MnGa₂SiSe₂S₄ (space group P1̄)
functional: ML-DFT (r2SCAN)
mean electron effective mass: 1.81 electron masses

ErPt₃ deposited on Ga₂AsSb(001)
functional: ML-DFT (r2SCAN)
interface energy: 0.30 J/m²

Ba2As2O7 (space group Pnma), (101) surface, from the bulk band edges
functional: ML-DFT (r2SCAN)
ionization potential: 5.70 eV

Ti₂Ga₃ deposited on Si(111), with Mg segregation
functional: ML-r²SCAN with HSE06 band edges
remark: this method failed a lab check
electron barrier: 0.36 eV

Hf2V3Pt (space group R-3m)
functional: ML-DFT (r2SCAN)
bulk modulus: 183 GPa

Ba₂Mg₆Ge₄B₃ (space group R3̄m), V_Mg migration, path: the easiest
functional: ML-r²SCAN on a learned potential's paths
migration barrier: 0.75 eV

ZnMgP14 (space group Pnma)
functional: ML-DFT (r2SCAN)
hole mass: 1.41 m_e

Ca₂Sb₂O₇ (space group C2/m)
functional: ML-DFT (r2SCAN)
hole mass: 3.6 m_e

La₃Au/amorphous Al₂O₃ interface, interfacial oxygen 2 nm⁻²
functional: ML-DFT (r2SCAN)
remark: a learned potential made the glass; this method failed a lab check
effective work function: 3.29 eV

In₀.₁₈₇₅Al₀.₃₇₅Ga₀.₄₃₇₅As/Hg₀.₁₂₅Zn₀.₁₂₅Mg₀.₇₅S heterojunction (substrate: MgS(001))
functional: ML-HSE06 with spin–orbit coupling
remark: this method failed a lab check
hole barrier from the first layer into the second: 1.88 eV

lithium oxide Li₂O (space group Fm3̄m)
functional: ML-DFT (r2SCAN)
mean linear thermal expansion at 300 K: 20.0 ppm/K

C₂₂H₁₆Cd₂N₆O₈ (space group P1̄), V_Cd migration, ion charge: 2, path: the easiest
functional: ML-HSE06 on a learned potential's paths
migration barrier: 1.52 eV

M-type TbTaO₄, substitutional W on the Ta site (W_Ta)
functional: ML-r²SCAN with HSE06 band edges
remark: further charges may be stable; 4f levels left out
transition level above valence band (+1/0): 3.88 eV

Cu₃AsO₄ (space group P3̄m1)
functional: ML-r²SCAN+rVV10
formation energy: -0.80 eV per atom

zinc tantalum oxide Zn₂Ta₂O₇ (space group Ima2)
functional: ML-DFT (r2SCAN)
remark: without LO-TO splitting
highest zone-center phonon frequency: 906 cm⁻¹

H5Ta3O10 (space group P-1), (01-1) surface, from the bulk band edges
functional: ML-r²SCAN+rVV10
ionization potential: 7.78 eV

tantalum tungsten carbide Ta₃WC₂ (space group P3̄m1)
functional: ML-DFT (r2SCAN)
shear modulus: 155 GPa

Cu₂Ga₂SeS₃ (space group C2), substitutional Ir on the Cu site (Ir_Cu), in the growth that favours it most
functional: ML-r²SCAN with HSE06 band edges
remark: further charges may be stable
formation energy with Fermi level in mid gap: 2.75 eV

mercury titanium oxide Hg₂Ti₃O₇ (space group P2₁/c), (102̄) surface
functional: an ML model of the study of adsorption in HSE06 (starting from r²SCAN's structures)
adsorption energy of H2O by HSE06: -0.68 eV

PtSn deposited on SiGe(001)
functional: ML-r²SCAN with HSE06 band edges
remark: this method failed a lab check
electron barrier: 0.84 eV

Os(0001) on a W-terminated tungsten carbide-structured WC(0001) substrate
functional: ML-r²SCAN+rVV10
remark: this method failed a lab check
work of separation: 6.24 J/m²

F-43m BeSe(110) on P63mc AlN(10-10), fit 2
functional: ML-r²SCAN+rVV10 with HSE06 band edges
valence offset (film less substrate): 1.45 eV

AuMo/amorphous Al₂O₃ interface
functional: ML-DFT (r2SCAN)
remark: a learned potential made the glass; this method failed a lab check
effective work function: 4.51 eV

BaMn₄FeCd₂Bi (space group P4/nmm)
functional: ML-DFT (r2SCAN)
predicted band gap: 0.00 eV

Cu2TiSe3 (space group C2/m), interstitial Cu, in the growth that favours it most
functional: ML-r²SCAN with HSE06 band edges
remark: further charges may be stable
formation energy with Fermi level in mid gap: 0.38 eV

lithium nickel arsenide LiNi₄As₁₂ (space group I4₁32)
functional: ML-DFT (r2SCAN)
predicted band gap: 0.00 eV

Ga3Y on amorphous HfO2
functional: ML-DFT (r2SCAN)
remark: a learned potential made the glass
unrelaxed work of separation: 1.88 J/m²

Nb, isolated As impurity
functional: ML-DFT (r2SCAN)
heat of solution from its element: -1.24 eV

amorphous zinc gallium aluminum tin oxide (Ga/(Zn+Ga+Al+Sn) = 0.25, Al/(Zn+Ga+Al+Sn) = 0.15, Sn/(Zn+Ga+Al+Sn) = 0.1)
functional: ML-r²SCAN+rVV10
remark: a learned potential made the glass
density: 5.23 g/cm³

calcium neodymium beryllium oxide Ca₂Nd₄BeO₉ (space group C2/c)
functional: ML-DFT (r2SCAN)
shear modulus: 64 GPa

YAgSiS₃ (space group Ama2)
functional: ML-DFT (r2SCAN)
mean electron effective mass: 0.59 electron masses

a-As-Se-Ge-Te (32 at.% Se, 17 at.% Ge and 13 at.% Te, balance As)
functional: an ML model of a learned potential
density: 4.53 g/cm³